Machine-learning estimates, not calculations

According to estimated HSE06, N at an interstitial site paired with B on the Ge sublattice at nearest-neighbour distance in argutite (GeO2) has a fixed-charge binding energy for B_Ge(0) + N_i(+2) → B_Ge–N_i(+2) of 2.83 eV.
At the estimated HSE06 level, the Cu_i defect in the first coordination shell of As substituting for O in m-HfO2 shows a binding energy associated with As_O(-1) + Cu_i(-1) → As_O–Cu_i(-2) of 0.72 eV.
At the surrogate HSE06 level, the 1NN complex of F substituting for Ge with the B-on-Ge substitution in diamond-cubic Ge (Fd-3m) shows a binding energy (positive if they attract) (between neutral defects) of 0.91 eV.
At the ML-estimated DFT-HSE06 level, S on N's site next to interstitial vanadium (V, which isn't a vacancy) in Si2N2O (Cmc21) shows a binding energy (positive if they attract) (S_N(+1) + vanadium_i(+2) → S_N–vanadium_i(+3)) of -1.39 eV.
At the ML-HSE06 level, Ag substituting for Si and Al at a site normally held by C on neighbouring sites in 4H-SiC (remark: shallow levels aren't counted) shows a -1/-2 charge-state transition energy above the VBM of 2.05 eV.
At the ML-HSE06 level, a complex of phosphorus in place of one silicon atom and interstitial sodium in α-quartz SiO2 (remark: shallow levels aren't counted) shows a transition level for 0/-2 relative to the VBM of 7.5 eV.
According to ML-HSE06, the 1NN complex of Lu on the Al sublattice with interstitial Al in α-Al2O3 (remark: shallow levels aren't counted) has a ε(+3/+2) measured down from the conduction band edge of 2.42 eV.
At the ML-HSE06 level, a missing oxygen atom paired with an extra, interstitial beryllium atom in MgO (Fm-3m) (remark: shallow levels aren't counted) shows a location of ε(+2/0) above the valence band edge of 5.8 eV.
According to surrogate HSE06, substitutional niobium on the gallium sublattice paired with interstitial fluorine in zinc-blende GaAs has a binding energy, neutral complex from neutral partners of 1.22 eV.
At the surrogate HSE06 level, Ga on N's site next to a vacancy of N in wurtzite AlN shows an energy released by the reaction Ga_N(+3) + v_N(+1) → Ga_N–v_N(+4) of -0.36 eV.
According to ML-HSE06, interstitial Mo in the +1 charge state in Cu2O (Pn-3m) (cuprite) has an activation energy for migration of 0.83 eV.
According to ML-estimated HSE06, the nearest-neighbour configuration of an extra Li atom between lattice sites and Hf on the Al sublattice in zinc-blende AlAs has a binding energy of the neutral pair of 0.32 eV.
At the surrogate HSE06 level, the Lu_Zr-W_Hf complex in Hf0.5Zr0.5O2 in hafnia's polar orthorhombic form, with Hf and Zr in alternate (001) planes shows a pair binding energy at total charge -2 of -0.07 eV.
At the estimated HSE06 level, the V_C-N_i complex in diamond shows a binding energy evaluated at mid-gap of 6.15 eV.
At the estimated HSE06 level, Sn on Sr's site next to interstitial Co in tetragonal SrTiO3 (I4/mcm) (remark: shallow levels aren't counted) shows a distance of the +5/+4 level below the conduction band of 2.4 eV.
At the ML-estimated HSE06 level, the N interstitial in the -1 charge state in ZrO2 (tetragonal) shows a rate-limiting migration barrier of 1.25 eV.
According to ML-predicted HSE06, Cd on Zn's site next to Si on Zn's site in wurtzite ZnO has a charge-neutral pair binding energy of 0.16 eV.
According to surrogate HSE06, the Mo_Ga-C_i complex in wurtzite GaN (remark: shallow levels aren't counted) has a ε(+2/+1) measured down from the conduction band edge of 2.08 eV.
At the surrogate HSE06 level, the F_As-La_B complex in zinc-blende BAs shows a binding energy (positive if they attract) (between neutral defects) of 2.32 eV.
According to surrogate HSE06, a complex of Cl in place of one O atom and W at a Ga site in monoclinic Ga2O3 has a binding energy (positive if they attract) (between neutral defects) of 0.01 eV.
At the ML-estimated HSE06 level, the B-on-W substitution paired with the K_i defect at nearest-neighbour distance in 2H-WSe2 shows a binding energy for B_W(-1) + K_i(+1) → B_W–K_i(0) of 0.7 eV.
At the ML-predicted HSE06 level, a complex of Ta at a site normally held by In and one Ge atom in place of a host Zn atom at nearest-neighbour separation in InGaZnO4 (P2/m) (an ordered alloy) shows a binding energy, neutral complex from neutral partners of -0.86 eV.
At the surrogate r2SCAN level, interstitial Ti with charge +2 in YOF (R-3m) (rhombohedral) shows a migration barrier of 1.83 eV.
At the estimated HSE06 level, a complex of Sb replacing a Zn atom and a Ni interstitial in zinc-blende ZnS shows a binding energy at E_F = the conduction band's bottom of 0.47 eV.